formula, space group, system, method, surface energy γ [J/m2]
YNb11C16, Pm, (30-2) surface, ML-r2SCAN, 1.5